{"formula": "Ba3YRhO6", "sg": "R-3c, rhombohedral", "case": "single Ba ↔ Y site swap, charge: 0", "xc": "ML-r2SCAN", "E_f (close antisite pair) [eV]": 2.31}
{"formula": "Li(H2Se)(SeH)", "sg": "C2/m, monoclinic", "case": "single H ↔ Se site swap, charge: 0", "xc": "ML-r²SCAN+rVV10", "E_f (close antisite pair) [eV]": 2.08}
{"formula": "BaZnSbTe4", "sg": "Cmce, orthorhombic", "case": "single Ba ↔ Zn site swap, charge: 0", "xc": "ML-r2SCAN", "E_f (close antisite pair) [eV]": 2.25}
{"formula": "Ag2MgSnS4", "sg": "P-42m, tetragonal", "case": "single Ag ↔ Mg site swap, charge: 0", "xc": "ML-r2SCAN", "E_f (close antisite pair) [eV]": 0.17}